Machine-learning estimates, not calculations

| Formula | Functional | Remark | Work of separation per unit area [J m-2] |
|---|---|---|---|
| film of cubic VTc (100) on orthorhombic AlGaN2 (010) [wurtzite (10-10)] | surrogate r²SCAN+rVV10 | this method failed a lab check: work of separation | 3.1 |
| film of hexagonal Co (10-10) on cubic ZrRh3 (100) | surrogate r²SCAN+rVV10 | - | 4.4 |
| film of cubic PdCu3 (100) on orthorhombic PtGeSe (010) | surrogate r²SCAN+rVV10 | this method failed a lab check: work of separation | 1.9 |
| film of cubic ZrRh3 (111) on cubic MgAg (111) | surrogate r²SCAN+rVV10 | - | 2.8 |
| film of hexagonal BeO (10-10) on trigonal BaMg2As2 (0001) | surrogate r²SCAN+rVV10 | - | 0.8 |
| film of tetragonal VNi3 (112) on rhombohedral Ba3V2O8 (0001) | surrogate r²SCAN+rVV10 | this method failed a lab check: work of separation | 0.9 |
| film of tetragonal AgIn5Se8 (001) on cubic CaSe (100) | surrogate r²SCAN+rVV10 | - | 0.6 |
| film of cubic ThO2 (111) on hexagonal ScAl3C3 (0001) | surrogate r²SCAN+rVV10 | - | 1.2 |
| film of cubic ZrN (100) on hexagonal Nb2GaC (10-10) | surrogate r²SCAN+rVV10 | - | 2.8 |
| I41/amd MoB(001) on Fm-3m TiC(100) | surrogate r²SCAN+rVV10 | - | 4.4 |
| film of tetragonal CuAl2 (211) on cubic LiZn (100) | surrogate r²SCAN+rVV10 | - | 2 |
| film of W (110) [Pm-3n] on trigonal SiTe2 (10-10) | surrogate r²SCAN+rVV10 | - | 3.2 |
| Pbcn W2C(111) on Pbam Ti9Se2(010) | surrogate r²SCAN+rVV10 | - | 3.9 |
| R32 Ni3S2(10-11) on I4/mmm NbPd3(001) | surrogate r²SCAN+rVV10 | - | 3.2 |
| film of cubic Ir (110) on hexagonal Sc2O2S (0001) | surrogate r²SCAN+rVV10 | this method failed a lab check: work of separation | 1.5 |
| film of cubic HfIr3 (111) on trigonal MgCl2 (0001) | surrogate r²SCAN+rVV10 | this method failed a lab check: work of separation | 0.4 |